According to ML-r2SCAN+SOC, Ca<sub>3</sub>SnCl<sub>2</sub> (Cmcm) has a valence-band spin-splitting strength α<sub>v</sub> of 0.0000 eV Å. According to ML-r2SCAN+rVV10, K<sub>3</sub>CePu<sub>2</sub>S<sub>6</sub> (C2/m) has an effective hole mass for density of states calculations of 17.8 mₑ.